These calculated values have been blurred a little, so none is exact

- GaN (space group P63mc), Mn atom at an interstitial site in charge state +2, wurtzite, unpaired electrons: 5: approximate r2SCAN migration barrier (within the (0 0 1) plane) 0.76 eV
- GaP, Ca(i)^+2, zinc-blende: approximate r2SCAN migration barrier (in all three dimensions) 1.56 eV
- ZnTe (space group F-43m), migration of interstitial Hf, zinc-blende, charge +1, unpaired electrons: 3: approximate r2SCAN (remark: The search reached its limit of time before it had tried every likely hop, so a lower path is likelier than usual; If the spin changes on the way, to 1 unpaired electrons, the barrier in r2SCAN could be as low as 0.99 eV) migration barrier (in all three dimensions) 1.76 eV